Estimated by a model fitted to DFT

film of Fe4N (100) on KMgF3 (100) by ML-predicted r2SCAN+rVV10 (remark: this method failed a lab check: work of separation) => work of separation W_sep 1.1 J/m²
film of TmMg (100) on cubic ZrO2 (110) by ML-predicted r2SCAN+rVV10 (remark: this method failed a lab check: work of separation) => work of separation W_sep 2.14 J/m²
film of LuPd (110) on CsBr (100) by ML-predicted r2SCAN+rVV10 (remark: this method failed a lab check: work of separation) => work of separation W_sep 0.44 J/m²
film of AlTi4N3 (0001) on FePd (101) by ML-predicted r2SCAN+rVV10 => work of separation W_sep 4.55 J/m²
LaAlO3 (10−14)–Zn (0001) interface by ML-predicted r2SCAN+rVV10 (remark: this method failed a lab check: a work of adhesion's change between two substrates) => work of separation W_sep 0.81 J/m²
film of Ni (100) on Ag (100) by ML-predicted r2SCAN+rVV10 => work of separation W_sep 2.99 J/m²
Fm-3m ThSe(100) on Pnma NiSi(111) by ML-predicted r2SCAN+rVV10 => work of separation W_sep 2.4 J/m²
NiAl(110) on Mo-ended MoB2(0001) (rhombohedral MoB2 structure) by ML-predicted r2SCAN+rVV10 (remark: this method has passed no lab check, and failed one on pairs that react) => work of separation W_sep 4.17 J/m²
film of Os (10-11) on YbIn (111) by ML-predicted r2SCAN+rVV10 => work of separation W_sep 3.45 J/m²
Cr(110) on InTaO4(010) (wolframite structure) by ML-predicted r2SCAN+rVV10 (remark: this method failed a lab check: a work of adhesion's change between two substrates) => work of separation W_sep 2.36 J/m²
NiSi (011)–Pb (111) interface by ML-predicted r2SCAN+rVV10 (remark: this method has passed no lab check, and failed one on pairs that react) => work of separation W_sep 1.47 J/m²
film of W5Si3 (101) on rhombohedral Ga2O3 (01-12) by ML-predicted r2SCAN+rVV10 (remark: this method failed a lab check: work of separation) => work of separation W_sep 2.4 J/m²